Formula, Space group, Theory, Conduction-electron spin splitting [meV]
ZnGe2, "P4_12_12, No. 92", ML-r2SCAN+SOC, 0.4